Estimates for ideal, clean interfaces

Crystal & Theory & Remark & Work of separation [J/m²] \\
\hline
Fd-3m TiW(110) [bcc (110)] on P-31m PbSb2O6(10-11) & ML-r2SCAN+rVV10 & this method failed a lab check: work of separation & 3.7 \\
P63/mmc Cr2AlC(0001) on I4/mmm Sr4P2O(001) & ML-r2SCAN+rVV10 & this method failed a lab check: work of separation & 1.6 \\
tetragonal V₅Si₃(101) grown on orthorhombic InI(001) & ML-r2SCAN+rVV10 & this method failed a lab check: work of separation & 1.4 \\
P4/mbm Mo3B2(201) on F-43m AlSb(110) & ML-r2SCAN+rVV10 & this method failed a lab check: work of separation & 2.2 \\